Output of a DFT surrogate for possibly hypothetical materials (not calculations).

ML-r²SCAN+U run on Cu2MgO3 [Cmmm] finished: estimated E_gap with SO coupling = 1.67 eV